Within ML-r2SCAN+rVV10 with HSE06 band edges, the cubic scandium monoselenide (100)/cubic lanthanum aluminate (110) contact (remark: this method failed a lab check) is found to have a φ_Bn of 0.33 eV. Mo(110) on Sn-ended SrSnO3(010) (orthorhombic perovskite structure) was studied in ML-r2SCAN+rVV10 (remark: this method failed a lab check), where its interfacial cleavage energy equals 3.03 J m-2. Within an ML model of a dielectric-dependent hybrid with spin–orbit coupling, BiGaO3/sodium antimonate, strained to KNbO3 (001) (remark: this method failed a lab check) is found to have a conduction band offset of the second layer with respect to the first layer of -1.69 eV. orthorhombic Am3O7F (#38) was studied in ML-r2SCAN+U, where its B_0 equals 130 GPa. tetragonal AuIr2 (#139) was studied in ML-r2SCAN meta-GGA, where its estimated electronic band gap equals 0.00 eV. Within ML-r2SCAN meta-GGA, Si3Se (Pm-3n) (remark: without LO-TO splitting) is found to have a highest Γ-point phonon frequency of 501 cm^-1. NbAs4O8F (P4mm) was studied in ML-HSE06 hybrid DFT (remark: without LO-TO splitting), where its highest Γ-point phonon frequency equals 966 cm^-1. triclinic Ca2Mo3O8 (#2) was studied in ML-r2SCAN+U (remark: without LO-TO splitting), where its highest Γ-point phonon frequency equals 692 cm^-1. Within ML-r2SCAN+rVV10, monolayer HfS2 on Sb(01-12) is found to have an energy per unit area to separate the interface into unrelaxed slabs of 0.34 J m-2. Within an ML model of the study of adsorption in HSE06 (starting from r2SCAN+U's structures), monoclinic YAs3O9(10-2) surface (#11) is found to have an adsorption energy E_ads of NH3 calculated with the HSE06 hybrid functional of -1.52 eV. Within ML-r2SCAN meta-GGA, orthorhombic La2AlWN5(110) surface (#19) (from the bulk band edges) is found to have an ionization potential of 4.32 eV. The (211) surface of LiIn2S3Br (Ima2) was studied in ML-r2SCAN+rVV10, where its surface energy per unit area equals 0.50 J m-2.